amorphous Hf58Al31Sr11 oxide by ML-r²SCAN+rVV10 (remark: a learned potential made the glass) -> ρ 7.26 g/cm3
Zr3Cu4Si2/SiGe(110) Schottky junction by ML-r²SCAN with HSE06 band edges (remark: this method failed a lab check) -> Schottky barrier to the conduction band 0.50 eV
CaYAgS3 (space group Cmcm, No. 63) by ML-r2SCAN -> effective mass (holes) 1.03 m_0
TiFe2Mo (101) surface (space group Immm, No. 71) by ML-r²SCAN+rVV10 -> work function φ 3.79 eV